Output of a DFT surrogate for possibly hypothetical materials.

formula & symmetry & system & method & remark & result \\
\hline
BiCl4Li(100) surface & P2_1/c & - & ML-r2SCAN & - & ionisation energy 7.89 eV \\
amorphous Si43N31H16C10 at 2.416 g/cm³ & - & - & ML-r2SCAN+rVV10 & a learned potential made the glass & formation energy -0.50 eV per atom \\
fcc Au(111)/hexagonal MnTe(10-10) stack & - & - & ML-r2SCAN+rVV10 with HSE06 band edges & this method failed a lab check & electron injection barrier 0.80 eV \\
amorphous Si0.41La0.42Al0.17O1.177N0.352 & - & - & ML-r2SCAN & a learned potential made the glass & formation energy -2.86 eV per atom \\
Cu10IrZn5 & P4/mmm & - & ML-r2SCAN & - & incompressibility 153 GPa \\
Zr3Al4V6Ga & P-1 & - & ML-r2SCAN & - & E_f -0.32 eV per atom \\
amorphous Al75Y25 oxide & - & - & ML-r2SCAN & a learned potential made the glass & formation energy -3.29 eV per atom \\
CCr3Ge2Mn6 & P6_3/mmc & Mn/Ge site exchange, charge: 0 & ML-r2SCAN & - & antisite pair formation energy (nearby sites) 1.25 eV \\
LuRu electrode on HfO2 & - & - & ML-r2SCAN & a learned potential made the glass; this method failed a lab check & effective work function 3.48 eV \\
tetragonal AlInAs2(001) [zincblende (100)]/cubic PbSe(110) interface & - & - & ML-r2SCAN+rVV10 with HSE06 band edges & - & valence band discontinuity ΔE_v (positive if higher in the film) -0.02 eV \\
AlCa5Ga2Nd2Ru2Si6 & P4/nmm & - & ML-PBEsol + spin-orbit coupling & - & electron-phonon resistivity at 300 K 62 micro-ohm cm \\
BGa2LiO8Sn2 & Pnma & - & ML-HSE06 & - & high-frequency dielectric constant ε_∞ 3.71 \\
ZnSnS2 & I-42d & (110) surface & ML-PBEsol & - & ionisation energy 5.23 eV \\
FeS (2L) & - & - & ML-r2SCAN+rVV10 & this method failed a lab check & separation work 0.329 J m-2 \\
amorphous (PbO)0.55(HfO2)0.45 & - & - & ML-r2SCAN & a learned potential made the glass & DC dielectric constant 21.2 \\
MnCr2N3 & P-62m & (11-22) surface & ML-PBEsol & - & electron work function 4.36 eV \\
AsBiS3 & Pnma & - & ML-r2SCAN & - & isotopically pure average lattice thermal conductivity at 300 K (r2SCAN, BTE) 1.14 W m⁻¹ K⁻¹ \\
amorphous Si0.74Zr0.26O1.556N0.296 & - & - & ML-r2SCAN & a learned potential made the glass & DC dielectric constant 7.5 \\
SrZrO3/SrTi0.75Ge0.25O3 heterostructure grown on KTa0.5Nb0.5O3(001) & - & - & an ML model of a dielectric-dependent hybrid + spin-orbit coupling & this method failed a lab check & conduction band discontinuity ΔE_c (positive if higher in the second layer) -1.62 eV \\
InNiRh2Se3 & Cc & - & ML-r2SCAN & - & E_f -0.43 eV per atom \\
InO6Rh2Y & Pmc2_1 & - & ML-r2SCAN & - & E_f -1.90 eV per atom \\
BrH3I2PSrTl & Cc & - & ML-HSE06 & - & E_f -0.87 eV per atom \\
amorphous Zr39Ni35Ti15P11 (at.%) & - & - & ML-r2SCAN & a learned potential made the glass; the modulus is about 15% above a fully relaxed glass's & modulus of elasticity in tension 106 GPa \\
AlLa3Se7Ti & P6_3 & - & ML-r2SCAN+rVV10 & - & incompressibility 54 GPa \\